Machine-learning estimates, not calculations

Pm-3m SmRh(100) on P213 PtAl(111); ML-r2SCAN+rVV10; work of separation: 4.01 J/m²
YPO4(110)/Ca2Ge(100) interface; ML-r2SCAN+rVV10; work of separation: 0.68 J/m²
Pmmn RuB2(001) on Cmcm CaAg(111); ML-r2SCAN+rVV10; work of separation: 2.95 J/m²
Fm-3m Pt(100) on P63/mmc AuSn(10-10); ML-r2SCAN+rVV10; work of separation: 3.02 J/m²
FePd(101)/YGa2(11-20) interface; ML-r2SCAN+rVV10; work of separation: 2.99 J/m²
LaMg3(100)/NbGa3(001) interface; ML-r2SCAN+rVV10; work of separation: 2.25 J/m²
Fm-3m Ni(100) on F-43m BAs(100); ML-r2SCAN+rVV10 (remark: this method failed a lab check: work of separation); work of separation: 4.01 J/m²
Ga(010)/MgO(110) interface; ML-r2SCAN+rVV10 (remark: this method failed a lab check: a work of adhesion's change between two substrates); work of separation: 1.25 J/m²
Ba2Nb5O9(001)/SrMg(111) interface; ML-r2SCAN+rVV10; work of separation: 1.91 J/m²
P63/mmc Nb2GaC(0001) on Fm-3m CeO2(110); ML-r2SCAN+rVV10 (remark: this method failed a lab check: work of separation); work of separation: 2.94 J/m²
Pb(001) on B-ended Ta2B(001) (CuAl2 structure); ML-r2SCAN+rVV10 (remark: this method has passed no lab check, and failed one on pairs that react); work of separation: 1.8 J/m²
Cr(110)/α-silicon nitride-structured Si3N4(0001) interface; ML-r2SCAN+rVV10 (remark: this method failed its lab check); work of separation: 3.16 J/m²